Estimates for ideal, clean interfaces

At the ML-predicted r2SCAN+rVV10 level, MgSe2 (100) with a Nb3B4 (001) overlayer (remark: this method failed a lab check: work of separation) shows a work of separation of 2.71 J/m². According to ML-predicted r2SCAN+rVV10, Ta5B6 (010) with a Hf3AlN (001) overlayer has a work of separation of 4.46 J/m². According to ML-predicted r2SCAN+rVV10, P63/mmc Ti(10-11) on I-42d AgAlSe2(110) (remark: this method failed a lab check: work of separation) has a work of separation of 2.61 J/m². At the ML-predicted r2SCAN+rVV10 level, AlO2H (100) with a ZnCN2 (100) overlayer shows a work of separation of 0.54 J/m².